Rough figures, taken from calculations and perturbed at random.

Method: approximate DFT (r2SCAN); property: energy relative to the main interface site (In site, third atomic layer of InP); structure: substitutional Sn on the Ga or In site at the In0.5Ga0.5As/InP(001) heterointerface (1.43 x 10^14 cm^-2); value: about 0.1 eV.
For a Sn contact to AlGaAs2(110) (remark: this method failed a lab check: a barrier's change between two contacts on one III–V crystal; this method failed a lab check: a barrier's change between two nitrides or other such compounds on Si or Ge), the n-type barrier height expected from approximate r²SCAN with HSE06 band edges is 1.15 eV.
Checked the approximate hybrid DFT (HSE06) E_bind (isolated defects minus complex) for p-type limit, EF = Ev for a S–Si defect pair (SN–SiGa) in wurtzite GaN (P6_3mc) and got -1.0 eV.
Evaluating the E_bind (isolated defects minus complex) for neutral pair from neutral constituents for an Al–B defect pair (AlGa–BGa) in wurtzite GaN with approximate hybrid DFT (HSE06) gives about -0.06 eV.
Within approximate hybrid DFT (HSE06), the dopant energy at the interface relative to that in bulk Al0.5Ga0.5As for Se substituting for As at the Al0.5Ga0.5As/GaAs(001) heterointerface (1.56 x 10^14 cm^-2) comes to 0.11 eV.
Going by approximate dielectric-dependent hybrid + SOC, the Ec(K0.5Ag0.5Ta0.5Nb0.5O3) - Ec(PbTiO3) for the interface of PbTiO3 with K0.5Ag0.5Ta0.5Nb0.5O3 on SrTiO3(001) (remark: this method failed a lab check: barrier for electrons) should be about -0.43 eV.
For As hopping between interstitial positions in zinc-blende BN (q = +5) (remark: In r2SCAN a form with the displaced host atom further from the guest, or the host further rearranged, lies up to 1.0 eV below the lowest compact form), approximate hybrid DFT (HSE06) gives the 3D migration energy barrier Em as about 7.89 eV.
The entry for O as an interstitial at the interface of Si on Si0.75Ge0.25(001) (1.66×10¹⁴ per cm²) (remark: the alloy is an ordered stand-in; a nearly equal site gives another shift) records the approximate DFT (r2SCAN) energy to move the impurity from the Si0.75Ge0.25 interior to the silicon interior as about 0.06 eV.
According to approximate DFT (r2SCAN), the upper bound on the 3D migration barrier for diffusion of the N_O-Va_O complex in anatase TiO2 (q = +1) (remark: The lowest form's or the saddle's largest moves, in the smaller cell and then in HSE06, add up to over 0.8 Å, so HSE06's value is less sure) equals about 2.86 eV.
In approximate hybrid DFT (HSE06), the E_bind (isolated defects minus complex) for neutral pair from neutral constituents associated with a C–Nb defect pair (CS–NbW) in tungstenite (WS2) (P6_3/mmc) is about 0.2 eV.
The value we adopt for the approximate hybrid DFT (HSE06) metastable transition level ε(+1/0) measured from the VBM of a C–Si defect pair (CB–SiB) in BN (F-43m) is about 3.59 eV.
Approximate r²SCAN with HSE06 band edges predicts the n-type barrier height for a NbN contact to ZnO(10-10) (remark: this method failed its lab check) to be about -0.17 eV.
Our approximate hybrid DFT (HSE06) estimate of the shift in band alignment of Al0.25Ga0.75N with respect to GaN for P substituting for N at the Al0.25Ga0.75N/GaN(0001) heterointerface (2.85 x 10^14 cm^-2) is about -0.22 eV.
Approximate r²SCAN with HSE06 band edges predicts the p-type barrier height for a V2Ga5 contact to 6H-SiC(000-1) (remark: this method failed its lab check) to be 1.10 eV.
The approximate hybrid DFT (HSE06) prediction for the ΔE_seg (bulk Si → interface) of Cu_i at the Ge/Si(110) heterointerface (1.59 x 10^14 cm^-2) (remark: another sort of site lies lower) is 0.08 eV.
